Approximate values from a learned model for possibly hypothetical materials:

When Fe2Ni3PPb3O14 [C222, No. 21] is calculated with ML-HSE06, the predicted band gap is 0.2 eV.
We ran ML-r2SCAN on a NiNb/a-Al2O3 stack (remark: a learned potential made the glass; this method failed a lab check) and found that its gate electrode EWF is 4.0 eV.